Approximate values: calculated results with some random noise added.

Density functional theory with approximate r2SCAN+rVV10 puts the ideal work of separation for K (110) bonded to SiC (10−10) (4H type) (remark: this method failed its lab check) at about 1.4 J/m^2.
In the approximate r2SCAN+rVV10 description of a F-43m BN (110)/R-3c Ba3W2O9 (01-12) junction, the ideal work of separation is 0.24 J/m^2.
Method: approximate r2SCAN+rVV10; property: ideal work of separation; structure: Na (110) bonded to Ta-terminated ε-Fe2N-type Ta2N (10−11); value: 1.60 J/m^2.
The approximate r2SCAN+rVV10 prediction for the ideal work of separation of a P42/mnm RuO2 (110)/P-3m1 Ge2Sb2Te5 (0001) junction (remark: this method failed a lab check: work of separation) is about 0.3 J/m^2.
Property: ideal work of separation; system: a Pm-3m CoGa (110)/Cmcm ZrSi2 (010) junction; approximate r2SCAN+rVV10 value: 3.66 J/m^2.
For a Pm-3m Ca3SnO (100)/Pnma GeSe (100) junction, the ideal work of separation at the approximate r2SCAN+rVV10 level of theory is 0.34 J/m^2.
If approximate r2SCAN+rVV10 is used for Pnma TiB(101) on R-3m PtCoO2(0001), the resulting ideal work of separation is about 6.86 J/m^2.
With the approximate r2SCAN+rVV10 functional, the ideal work of separation for a C2/m CoGe (001)/Pnnm NiSb2 (110) junction works out to about 2.36 J/m^2.
Note on TiAl(101) on ScN(001) (rock salt structure) (remark: this method failed its lab check): ideal work of separation with approximate r2SCAN+rVV10 is about 1.4 J/m^2.
The approximate r2SCAN+rVV10 result for the ideal work of separation of an I4/mcm V5Si3 (110)/I4/mmm Pt2Si (112) junction is 3.94 J/m^2.
